| Formula | Space group | Functional | Birefringence at long wavelengths |
|---|---|---|---|
| Ge3Sb4CBr32 | I4/mmm | ML-r2SCAN+rVV10 shifted to the HSE06 gap | 0.05 |
| SnCo2Hf2Te | No. 115 | ML-r2SCAN+rVV10 shifted to the HSE06 gap | 0.011 |
| Zr2FeBa4O10 | No. 193 | ML-r2SCAN+U shifted to the HSE06 gap | 0.08 |
| C12H17LiFNO | No. 4 | ML-r2SCAN+rVV10 shifted to the HSE06 gap | 0.12 |
| Fe2Rb2Cl7 | No. 8 | ML-r2SCAN+U+rVV10 shifted to the HSE06 gap | 0.05 |
| As2Se2S | No. 12 | ML-r2SCAN+rVV10 shifted to the HSE06 gap | 1.0 |
| C12H19NNiSi | No. 2 | ML-r2SCAN+rVV10 shifted to the HSE06 gap | 0.20 |
| YTm15O24 | No. 5 | ML-r2SCAN shifted to the HSE06 gap | 0.0013 |
| NiCaO2 | No. 12 | ML-r2SCAN shifted to the HSE06 gap | 0.05 |
| C6H6RuNO3V | P-1 | ML-r2SCAN+rVV10 shifted to the HSE06 gap | 0.18 |
| NbAg3F8 | No. 21 | ML-r2SCAN+rVV10 shifted to the HSE06 gap | 0.07 |
| TlRbSe | No. 62 | ML-r2SCAN+rVV10 shifted to the HSE06 gap | 0.21 |